{"compound": "HVS2O8", "space_group": "#148", "method": "ML-r2SCAN+U", "fractional change in magnetic moment per fractional change in volume": 0.03}
{"compound": "Ga3CoSc8", "space_group": "#186", "method": "ML-r2SCAN meta-GGA", "interband part of Im ε(ω) at a photon energy of 3 eV": 14.1}
{"compound": "Cr2VTe6", "space_group": "C2/m", "method": "ML-r2SCAN+rVV10", "ε′(633 nm)": 6.3}
{"compound": "V5K2O13", "space_group": "#107", "method": "ML-HSE06 hybrid DFT", "refractive index": 1.83}